Calculated results with some random noise added

| Compound | Space group | System | Method | Remark | Result |
|---|---|---|---|---|---|
| monoclinic hafnium oxide | P2$_1$/c | (C$_\text{O}$ + Ca$_\text{Hf}$) complex | approximate HSE06 | the host may rearrange around C_O–Ca_Hf(+4); the host may rearrange around C_O(+6); C_O(+6) may not be converged | binding energy E$_b$ for C$_\text{O}$[+6] + Ca$_\text{Hf}$[-2] → (C$_\text{O}$–Ca$_\text{Hf}$)[+4] (positive = bound) 3.27 eV |
| monoclinic HZO | Pc | (Ga$_\text{Hf}$ + Mg$_\text{Hf}$) complex, ordered alloy phase | approximate HSE06 | the host may rearrange around Ga_Hf–Mg_Hf(+2); the host may rearrange around Ga_Hf–Mg_Hf(+1) | (+2/+1) level relative to the valence band maximum 0.37 eV |
| monoclinic zirconia | - | (Hf$_\text{Zr}$ + v$_\text{O}$) complex | approximate HSE06 | - | (+2/+1) level relative to the valence band maximum 3.29 eV |
| hexagonal gallium nitride | - | (Sc$_\text{Ga}$ + v$_\text{N}$) complex | approximate HSE06 | - | binding energy E$_b$ for Sc$_\text{Ga}$[0] + v$_\text{N}$[0] → (Sc$_\text{Ga}$–v$_\text{N}$)[0] (positive = bound) 0.15 eV |
| rutile germanium dioxide | P4$_2$/mnm | (As$_\text{Ge}$ + F$_\text{O}$) complex | approximate HSE06 | - | binding energy E$_b$ for E$_F$ at midgap (positive = bound) -0.75 eV |
| sphalerite-type cadmium telluride | - | (Cl$_\text{Te}$ + H$_\text{i}$) complex | approximate HSE06 | - | binding energy E$_b$ for neutral pair from neutral constituents (positive = bound) 1.19 eV |
| diamond (carbon) | - | (Mg$_\text{C}$ + Mg$_\text{C}$) complex | approximate HSE06 | - | binding energy E$_b$ for E$_F$ at midgap (positive = bound) 4.56 eV |
| zincblende SiGe | - | (v$_\text{Ge}$ + O$_\text{i}$) complex, ordered alloy phase | approximate HSE06 | v_Ge–O_i can rearrange into a lower defect; v_Ge(0) can rearrange into a lower defect | binding energy E$_b$ for v$_\text{Ge}$[0] + O$_\text{i}$[0] → (v$_\text{Ge}$–O$_\text{i}$)[0] (positive = bound) 2.43 eV |
| wurtzite aluminum nitride | - | (Mg$_\text{Al}$ + H$_\text{i}$) complex | approximate HSE06 | - | (0/-2) level relative to the valence band maximum 4.62 eV |
| wurtzite zinc oxide | - | (N$_\text{O}$ + S$_\text{O}$) complex | approximate HSE06 | N_O–S_O can rearrange into a lower defect | binding energy E$_b$ for N$_\text{O}$[+2] + S$_\text{O}$[0] → (N$_\text{O}$–S$_\text{O}$)[+2] (positive = bound) 1.16 eV |
| Al2O3 | R-3c | Br migration by the interstitial mechanism, corundum, charge +1 | approximate r2SCAN | - | ΔE$_m$ for 3D migration 2.03 eV |
| SnO | P4/nmm | Br migration by the interstitial mechanism, tetragonal, charge -1 | approximate r2SCAN | The lowest form's or the saddle's largest moves, in the smaller cell and then in HSE06, add up to over 0.8 Å, so HSE06's value is less sure | migration energy for two-dimensional diffusion in the (0 0 1) plane 0.35 eV |
| cubic scandium oxide | - | (N$_\text{O}$ + N$_\text{O}$) complex | approximate HSE06 | - | (+2/+1) level relative to the valence band maximum 2.93 eV |
| zircon-type ZrSiO$_4$ | - | (Al$_\text{Si}$ + N$_\text{O}$) complex | approximate HSE06 | Al_Si–N_O(+6) has rearranged away from the named sites; Al_Si–N_O(+6) may not be converged; N_O(+5) can rearrange into a lower defect; N_O(+5) may not be converged; the host may rearrange around N_O(+5) | binding energy E$_b$ for Al$_\text{Si}$[+1] + N$_\text{O}$[+5] → (Al$_\text{Si}$–N$_\text{O}$)[+6] (positive = bound) 5.71 eV |
| tetragonal strontium titanate | - | (Mg$_\text{Ti}$ + v$_\text{Sr}$) complex | approximate HSE06 | sensitive to the host's soft mode; the perfect host can distort, which the reference lacks; the host may rearrange around Mg_Ti–v_Sr(0); the host may rearrange around Mg_Ti(0); the host may rearrange around v_Sr(0) | binding energy E$_b$ for Fermi level at the host's own trapped hole's level (positive = bound) 0.49 eV |
| alpha-quartz SiO2 | P3221 | C on Si's site next to Mg on Si's site | approximate HSE06 | C_Si–Mg_Si can rearrange into a lower defect | binding energy E$_b$ for C$_\text{Si}$[0] + Mg$_\text{Si}$[-2] → (C$_\text{Si}$–Mg$_\text{Si}$)[-2] (positive = bound) 1.44 eV |